Machine-learning estimates for possibly hypothetical materials (not first-principles results)

* MgGa₂HfN₄ (I4̄2m), Hf vacancy (VHf): ML-HSE06 (remark: further charges may be stable) E(+1/0) - E_VBM 2.08 eV
* Nb₂NiRuSn₂ (I4̄2d), Sb-for-Sn substitution (SbSn): ML-r²SCAN with HSE06 band edges (remark: further charges may be stable) E(+1/0) - E_VBM 0.57 eV
* Bi₂Zr₅O₁₃ (P2₁/c), Cl-for-O substitution (ClO): ML-HSE06 (remark: further charges may be stable) E(+1/0) - E_VBM 3.29 eV
* ordered CuAlSe₀.₅S₁.₅ (C2), Ni-for-Cu substitution (NiCu): ML-r²SCAN with HSE06 band edges (remark: further charges may be stable) E(+1/0) - E_VBM 0.77 eV
* Ca₃Al₂As₄ (C2/c), W-for-Al substitution (WAl): ML-r²SCAN with HSE06 band edges (remark: further charges may be stable) E(+1/0) - E_VBM 0.75 eV
* ordered Hf₀.₅Zr₀.₅O₂ (P1̄), O vacancy (VO): ML-DD-RSH-CAM (remark: further charges may be stable) E(+1/0) - E_VBM 4.89 eV
* CdSnF₆ (R3̄), Ag-for-Sn substitution (AgSn): ML-r²SCAN with HSE06 band edges (remark: further charges may be stable) E(+1/0) - E_VBM 1.47 eV
* Sr₆ZrO₈ (Fm3̄m), Sc-for-Zr substitution (ScZr): ML-r²SCAN with HSE06 band edges (remark: further charges may be stable) E(+1/0) - E_VBM 0.95 eV